Estimated by a model fitted to DFT

compound; symmetry; system; theory; remark; result
wurtzite GaN; P63mc; Sn on Ga's site next to Zr on Ga's site; ML-HSE06; shallow levels aren't counted; (2+/+) CTL above the VBM 3.06 eV
elemental silicon; -; Mn at a substitutional site paired with an O interstitial defect; ML-predicted HSE06; -; binding energy Eb for EF at the CBM (isolated defects minus complex) 0.38 eV
SnO2; P42/mnm; Br migration by the interstitial mechanism, rutile, charge +3; surrogate r2SCAN; -; migration barrier 1.18 eV
cadmium(II) telluride; -; Nb replacing Cd paired with S replacing Te; estimated HSE06; -; binding energy Eb for Nb_Cd^+ + S_Te^0 -> (Nb_Cd–S_Te)^+ (isolated defects minus complex) 0.13 eV
β-Ga2O3; C2/m; Hf on Ga's site next to interstitial Be; ML-predicted HSE06; -; binding energy Eb for Hf_Ga^+ + Be_i^0 -> (Hf_Ga–Be_i)^+ (isolated defects minus complex) 0.16 eV
alpha-quartz silicon(IV) oxide; -; Ba replacing Si paired with a Fe interstitial defect; ML-estimated HSE06; shallow levels aren't counted; (2+/+) CTL above the VBM 0.73 eV
2H-tungsten(IV) sulfide; P63/mmc, hexagonal; Sc replacing W paired with the W vacancy; ML-estimated HSE06; -; binding energy Eb for Sc_W^- + V_W^- -> (Sc_W–V_W)^2- (isolated defects minus complex) 0.74 eV
SiC; F-43m; In migration by the vacancy mechanism, 3C, on C's site, paired with a vacancy of C, charge +3; ML-predicted HSE06; -; migration barrier 6.64 eV